formula, space group, case, theory, remark, result
monoclinic RbLa₂NbO₆, No. 12, "Rb interstitial (Rbᵢ), optimal growth conditions for forming the defect", ML-r2SCAN with HSE06 band edges, further charges may be stable, defect formation energy with E_F halfway between the VBM and CBM 1.60 eV
orthorhombic Ca₂NbO₃N, No. 62, "Ca-site La (La_Ca), optimal growth conditions for forming the defect", ML-r2SCAN with HSE06 band edges, further charges may be stable, defect formation energy with E_F halfway between the VBM and CBM -0.43 eV
orthorhombic BaNd₂O₄, No. 62, "O vacancy (V_O), optimal growth conditions for forming the defect", ML-r2SCAN with HSE06 band edges, further charges may be stable, defect formation energy with E_F halfway between the VBM and CBM -1.51 eV
Ca3GeO, Pm-3m, "Ca vacancy, in the growth that favours it most", ML-r2SCAN with HSE06 band edges, further charges may be stable, defect formation energy with E_F halfway between the VBM and CBM 0.29 eV
tetragonal ordered AlSb₀.₅As₀.₅, No. 115, "Al-site Mg (Mg_Al), optimal growth conditions for forming the defect", ML-r2SCAN+rVV10 with HSE06 band edges, further charges may be stable, defect formation energy with E_F halfway between the VBM and CBM 0.53 eV
orthorhombic ordered Sr₁.₅Ca₁.₅As₂, No. 65, "antisite As on the Sr sublattice (As_Sr), optimal growth conditions for forming the defect", ML-r2SCAN+rVV10 with HSE06 band edges, further charges may be stable, defect formation energy with E_F halfway between the VBM and CBM 2.08 eV
ZnSi2PN5, Cm, "N vacancy, in the growth that favours it most", ML-r2SCAN with HSE06 band edges, further charges may be stable, defect formation energy with E_F halfway between the VBM and CBM 2.50 eV
cubic ordered Ga₀.₂₅Al₀.₇₅Sb, No. 215, Al-site Y (Y_Al), "an ML model of the study of a defect (r2SCAN+rVV10, against HSE06's band edges)", further charges may be stable, defect formation enthalpy at mid-gap E_F under the growth conditions most favourable to the defect 2.06 eV
GeSb2S4, R3m, "interstitial S, in the growth that favours it most", ML-r2SCAN+rVV10 with HSE06 band edges, further charges may be stable, defect formation energy with E_F halfway between the VBM and CBM 0.95 eV
BaY2Si2O7F2, P-1, "Cl on O's site, in the growth that favours it most", ML-r2SCAN with HSE06 band edges, further charges may be stable, defect formation energy with E_F halfway between the VBM and CBM 1.81 eV
cubic cadmium oxide, No. 225, "Cd-site Hf (Hf_Cd), optimal growth conditions for forming the defect", ML-r2SCAN with HSE06 band edges, further charges may be stable, defect formation energy with E_F halfway between the VBM and CBM -2.11 eV
monoclinic AsS₂, No. 4, "S-site O (O_S), optimal growth conditions for forming the defect", ML-r2SCAN+rVV10 with HSE06 band edges, further charges may be stable, defect formation energy with E_F halfway between the VBM and CBM 0.45 eV
orthorhombic Ba₂BiAlS₅, No. 62, "antisite S on the Bi sublattice (S_Bi), optimal growth conditions for forming the defect", ML-r2SCAN+rVV10 with HSE06 band edges, further charges may be stable, defect formation energy with E_F halfway between the VBM and CBM 1.11 eV
orthorhombic Tm₄CO₄, No. 36, "C interstitial (Cᵢ), optimal growth conditions for forming the defect", ML-r2SCAN with HSE06 band edges, further charges may be stable, defect formation energy with E_F halfway between the VBM and CBM 2.80 eV
hexagonal Sc₅C₃P, No. 186, "C vacancy (V_C), optimal growth conditions for forming the defect", ML-r2SCAN with HSE06 band edges, further charges may be stable, defect formation energy with E_F halfway between the VBM and CBM 0.17 eV
monoclinic SrSi₇N₁₀, No. 7, H at an interstitial site (Hᵢ), "an ML model of the study of a defect (r2SCAN+rVV10, against HSE06's band edges)", further charges may be stable, defect formation enthalpy at mid-gap E_F under the growth conditions most favourable to the defect 1.26 eV
monoclinic RuPSe, No. 14, H at an interstitial site (Hᵢ), "an ML model of the study of a defect (r2SCAN, against HSE06's band edges)", further charges may be stable, defect formation enthalpy at mid-gap E_F under the growth conditions most favourable to the defect 1.43 eV
monoclinic barium vanadium sulfide, No. 9, "vanadium-site Cu (Cu_V), optimal growth conditions for forming the defect", ML-r2SCAN+rVV10 with HSE06 band edges, further charges may be stable, defect formation energy with E_F halfway between the VBM and CBM 1.20 eV
triclinic C₂₂H₂₂N₆O₄, No. 2, O interstitial (Oᵢ), "an ML model of the study of a defect (r2SCAN, against HSE06's band edges)", further charges may be stable, defect formation enthalpy at mid-gap E_F under the growth conditions most favourable to the defect 1.66 eV
In2GeSe, I-42d, "Fe on In's site, in the growth that favours it most", ML-r2SCAN with HSE06 band edges, further charges may be stable, defect formation energy with E_F halfway between the VBM and CBM 1.71 eV
tetragonal Cs₂Ti₂SnO₇, No. 87, "O interstitial (Oᵢ), optimal growth conditions for forming the defect", ML-r2SCAN with HSE06 band edges, further charges may be stable, defect formation energy with E_F halfway between the VBM and CBM 1.90 eV
HgBe4Te5, I-4m2, interstitial H, "an ML model of the study of a defect (r2SCAN+rVV10, against HSE06's band edges)", further charges may be stable, defect formation enthalpy at mid-gap E_F under the growth conditions most favourable to the defect 1.59 eV
Si3N4, P31c, "interstitial H, in the growth that favours it most", ML-r2SCAN with HSE06 band edges, further charges may be stable, defect formation energy with E_F halfway between the VBM and CBM 2.21 eV
tetragonal Cs₂TlInO₄, No. 82, "O-site C (C_O), optimal growth conditions for forming the defect", ML-r2SCAN with HSE06 band edges, further charges may be stable, defect formation energy with E_F halfway between the VBM and CBM 5.24 eV
Zn3TeS2, Cc, "interstitial Ne, in the growth that favours it most", ML-r2SCAN with HSE06 band edges, further charges may be stable, defect formation energy with E_F halfway between the VBM and CBM 1.76 eV
triclinic K₄FeSb₃S₈, No. 2, "S-site Cl (Cl_S), optimal growth conditions for forming the defect", ML-r2SCAN with HSE06 band edges, further charges may be stable, defect formation energy with E_F halfway between the VBM and CBM 0.83 eV
triclinic Na₄PdP₂S₈, No. 2, "antisite Na on the P sublattice (Na_P), optimal growth conditions for forming the defect", ML-r2SCAN with HSE06 band edges, further charges may be stable, defect formation energy with E_F halfway between the VBM and CBM 2.33 eV
orthorhombic LiAg₂VS₄, No. 31, "vanadium-site Nb (Nb_V), optimal growth conditions for forming the defect", ML-r2SCAN+rVV10 with HSE06 band edges, further charges may be stable, defect formation energy with E_F halfway between the VBM and CBM 0.41 eV
orthorhombic ordered W₀.₅Mo₀.₅S₂, No. 35, "H at an interstitial site (Hᵢ), optimal growth conditions for forming the defect", ML-r2SCAN+rVV10 with HSE06 band edges, further charges may be stable, defect formation energy with E_F halfway between the VBM and CBM 2.13 eV
hexagonal ordered BaAgAs₀.₅P₀.₅, No. 187, "P-site O (O_P), optimal growth conditions for forming the defect", ML-r2SCAN+rVV10 with HSE06 band edges, further charges may be stable, defect formation energy with E_F halfway between the VBM and CBM 2.63 eV
FeAs4, C2/c, "As on Fe's site, in the growth that favours it most", ML-r2SCAN with HSE06 band edges, further charges may be stable, defect formation energy with E_F halfway between the VBM and CBM 1.80 eV
hexagonal Mg₂Ti₃O₈, No. 186, "O-site F (F_O), optimal growth conditions for forming the defect", ML-r2SCAN with HSE06 band edges, further charges may be stable, defect formation energy with E_F halfway between the VBM and CBM -1.52 eV